Machine-learning estimates, not calculations

According to ML-DFT-HSE06, Zn migration by the interstitial mechanism in ZrO2 [P42/nmc] (tetragonal, charge 0) has a migration barrier of 1.38 eV. At the ML-estimated DFT-r2SCAN level, diffusion of interstitial ruthenium in wurtzite BeO (q = +2) shows a migration barrier of 2.09 eV. At the surrogate DFT-r2SCAN level, Vac(C)-mediated Au(C) diffusion in 4H-SiC (q = -1) shows a migration barrier of 4.55 eV. At the surrogate DFT-r2SCAN level, Vac(O)-mediated C(O) diffusion in corundum Al2O3 (q = +2) shows a migration barrier of 2.69 eV. At the ML-DFT-HSE06 level, diffusion of interstitial molybdenum in rutile GeO2 (q = +4) shows a migration barrier of 1.86 eV. According to surrogate DFT-r2SCAN, diffusion of interstitial oxygen in diamond-cubic C (q = 0) has a migration barrier of 3.51 eV. According to ML-estimated DFT-HSE06, diffusion of interstitial yttrium in cuprite Cu2O (q = +3) has a migration barrier of 0.65 eV. At the ML-predicted DFT-r2SCAN level, diffusion of interstitial aluminum in zincblende ZnS (q = +3) shows a migration barrier of 1.55 eV. At the surrogate DFT-r2SCAN level, Vac(O)-mediated F(O) diffusion in rutile TiO2 (q = +3) shows a migration barrier of 0.97 eV.